Values estimated by a neural network for known or invented materials (not simulated directly)

formula	method	remark	band offset CBM(film) − CBM(substrate) [eV]
CaPtF6 (01-12)/Ca2Pt3O8 (0001) heterostructure	ML-r²SCAN+rVV10 with HSE06 band edges	-	-0.91
Zn2SnO4 (001) [spinel (100)]/GaAs (110) heterostructure	ML-r²SCAN+rVV10 with HSE06 band edges	-	-0.84
RuAl2 (111)/SrMoO4 (001) heterostructure	ML-r²SCAN+rVV10 with HSE06 band edges	-	0.27
BaGeF6 (01-12)/Ge (110) heterostructure	ML-r²SCAN+rVV10 with HSE06 band edges	-	1.61
NaF (100)/Ba2ZnSb2 (010) heterostructure	ML-r²SCAN+rVV10 with HSE06 band edges	-	2.03
ScVO4 (101)/CuInSe2 (110) heterostructure	ML-r²SCAN+rVV10 with HSE06 band edges	-	0.39
HoNiSb (100)/Bi4Si3O12 (110) heterostructure	ML-r²SCAN+rVV10 with HSE06 band edges	4f levels left out	-1.31
Ba2CaWO6 (112)/Si (111) heterostructure, coincidence cell 2	ML-r²SCAN+rVV10 with HSE06 band edges	-	-0.23
SnS (100)/AlF3 (10-14) heterostructure	ML-r²SCAN+rVV10 with HSE06 band edges	-	-1.08
Fm-3m CaF2(110) on Fm-3m PbS(100)	ML-r²SCAN+rVV10 with HSE06 band edges	-	3.99
GaPO4 (0001)/SrO (100) heterostructure	ML-r²SCAN+rVV10 with HSE06 band edges	-	0.15
cubic CdS (110)/BaAgP (10-12) heterostructure	ML-r²SCAN+rVV10 with HSE06 band edges	-	-0.41
F-43m SiC(100) on C2/m Ga2O3(100)	ML-r²SCAN+rVV10 with HSE06 band edges	-	0.68
Sr2Ge (100)/LiF (100) heterostructure	ML-r²SCAN+rVV10 with HSE06 band edges	-	-3.53
Cu2ZnGeTe4 (001)/LaCuOSe (102) heterostructure	ML-r²SCAN+rVV10 with HSE06 band edges	-	-1.76
K3AuO (110)/AlInP2 (100) [zincblende (110)] heterostructure	ML-r²SCAN+rVV10 with HSE06 band edges	-	0.00
Sr2Si (001)/OsSi (100) heterostructure, coincidence cell 2	ML-r²SCAN+rVV10 with HSE06 band edges	-	-0.27
YScO3 (110)/BaMg2As2 (10-11) heterostructure	ML-r²SCAN+rVV10 with HSE06 band edges	-	1.90
Ca2Sn (001)/MgGeP2 (110) heterostructure	ML-r²SCAN+rVV10 with HSE06 band edges	-	-0.36
BeTe (110)/HfSe3 (001) heterostructure	ML-r²SCAN+rVV10 with HSE06 band edges	-	1.92
Pnma YF3(101) on Cc Ga2S3(010)	ML-r²SCAN+rVV10 with HSE06 band edges	-	2.54
RbTbS2 (10-11)/CuFeO2 (01-12) heterostructure	ML-r²SCAN+rVV10 with HSE06 band edges	4f levels left out	0.90
Fm-3m MgSe(100) on Pnna BiNbO4(010)	ML-r²SCAN+rVV10 with HSE06 band edges	-	0.25
Immm LiC(101) on Pm-3m BaSnO3(100)	ML-r²SCAN+rVV10 with HSE06 band edges	-	2.00
Fm-3m Na2O(110) on C2/m Ga2O3(100)	ML-r²SCAN+rVV10 with HSE06 band edges	-	0.63
MgNb2O6 (100)/AlNbO4 (110) heterostructure	ML-r²SCAN+rVV10 with HSE06 band edges	-	0.15
SrCaSn (100)/monoclinic ZnGeO3 (100) heterostructure	ML-r²SCAN+rVV10 with HSE06 band edges	-	0.48
K2Te (110)/cubic GaN (110) heterostructure, coincidence cell 2	ML-r²SCAN+rVV10 with HSE06 band edges	-	0.21
GaSb (100)/WSe2 (0001) heterostructure	ML-r²SCAN+rVV10 with HSE06 band edges	-	0.15
CaF2 (110)/RbLaO2 (0001) heterostructure	ML-r²SCAN+rVV10 with HSE06 band edges	-	-1.60
P63mc CdS(10-10) on Fd-3m Ge(111)	ML-r²SCAN+rVV10 with HSE06 band edges	-	-0.24
InSb (110)/triclinic HfZrO4 (001) [baddeleyite (001)] heterostructure	ML-r²SCAN+rVV10 with HSE06 band edges	-	-1.75